Estimates for ideal, clean interfaces

Compound	Functional	Remark	Work of separation [J/m²]
cubic TiRu (110) deposited on orthorhombic BaGeO$_{3}$ (001)	estimated r²SCAN+rVV10	this method failed a lab check: work of separation	1.17
graphite-structured C (0001) with a Ce (111) overlayer	estimated r²SCAN+rVV10	this method failed its lab check	0.6
cubic Nb$_{3}$Sn (100) deposited on cubic LiZn (111)	estimated r²SCAN+rVV10	-	2.29
Fd-3m LuIr2(100) on Fm-3m Xe(110)	estimated r²SCAN+rVV10	this method failed a lab check: work of separation	0.27